Task: estimate the ML-r2SCAN+rVV10 with HSE06 band edges result for a P63mc cadmium sulfide (10-10)/Pm-3m Mg3NF3(100) stack.
Answer: valence band offset Ev(CdS) − Ev(Mg3NF3) 0.75 eV

Task: estimate the ML-r2SCAN+rVV10 with HSE06 band edges result for I4/mmm Na3PaF8(001) on I4mm BaSrTi2O6(110) [perovskite (100)].
Answer: valence band offset Ev(Na3PaF8) − Ev(BaSrTi2O6) -2.99 eV

Q: What does ML-r2SCAN+rVV10 with HSE06 band edges give for an I4/mmm Ca4P2O(001)/R3m cesium germanium iodide (11-20) stack?
A: The valence band offset Ev(Ca4P2O) − Ev(CsGeI3) is 0.55 eV.

Q: What does ML-r2SCAN+rVV10 with HSE06 band edges give for a Fm-3m sodium bromide (100)/R-3c aluminum fluoride (01-12) stack, coincidence cell 2?
A: The valence band offset Ev(NaBr) − Ev(AlF3) is 5.31 eV.

Q: What does ML-r2SCAN+rVV10 with HSE06 band edges give for a P4/nmm tin monoxide (001)/R-3m RbTmS2(0001) stack (remark: 4f levels left out)?
A: The valence band offset Ev(SnO) − Ev(RbTmS2) is -0.25 eV.

Q: What does ML-r2SCAN+rVV10 with HSE06 band edges give for a Fm-3m lithium bromide (100)/C2/m aluminum niobate (110) stack?
A: The valence band offset Ev(LiBr) − Ev(AlNbO4) is 1.26 eV.

Q: What does ML-r2SCAN+rVV10 with HSE06 band edges give for an I41/amd gadolinium vanadate (110)/I41/a zirconium germanate (001) stack (remark: 4f levels left out)?
A: The valence band offset Ev(GdVO4) − Ev(ZrGeO4) is -0.14 eV.

Task: estimate the ML-r2SCAN+rVV10 with HSE06 band edges result for a Fm-3m barium fluoride (110)/P-4m2 AlGaAs2(100) [zincblende (110)] stack.
Answer: valence band offset Ev(BaF2) − Ev(AlGaAs2) -5.75 eV